ML estimates for possibly hypothetical materials

Crystal, Space group, Functional, Shear modulus μ [GPa]
YSb7Te16F48, "P1, triclinic", ML-r2SCAN+rVV10, 8
Pr3CoO6, Cmc21, ML-r2SCAN+U, 49
Ca2CoAu2As3, Immm, ML-r2SCAN, 28
DySnO3Cl, "C2/m, monoclinic", ML-r2SCAN+rVV10, 39
MgZr2Ti15Ru12, "C2, monoclinic", ML-r2SCAN, 90
La4Ga3Si, "Pmm2, orthorhombic", ML-r2SCAN, 32
Ti3SC4, "Pm-3m, cubic", ML-r2SCAN, 158
Sc2Hf3Te2, "I4/mmm, tetragonal", ML-r2SCAN, 37
Sc2NbCo2, Immm, ML-r2SCAN, 40
Ca3Al4O8, "R-3m, rhombohedral", ML-r2SCAN, 68
TlLaMo2O8, "I-4, tetragonal", ML-r2SCAN, 27
BaSrCuZn, "R3m, rhombohedral", ML-r2SCAN+rVV10, 6
AsSb, Pnma, ML-r2SCAN+D4, 17
AcTiO3Br, P-62c, ML-r2SCAN, 40
VCr3Mn2, "Cm, monoclinic", ML-r2SCAN, 83
Al2Ga6Ir3PtO20, "P2/m, monoclinic", ML-r2SCAN, 90
W3MnRh4, "Pmm2, orthorhombic", ML-r2SCAN+rVV10, 128
KGdMo2O8, "C2/c, monoclinic", ML-r2SCAN+U, 36
Nb2Ni3Pt3, "R32, rhombohedral", ML-r2SCAN, 88
AgMg2Te3, "I213, cubic", ML-r2SCAN, 8
Ni9AlB8, Cmcm, ML-r2SCAN, 108
MgCo2O4, Fd-3m, ML-r2SCAN, 88
MnZrO4·5H2O, "P-1, triclinic", ML-r2SCAN+U+rVV10, 18
Ba2YMgAl5In3, "C2/c, monoclinic", ML-PBEsol, 31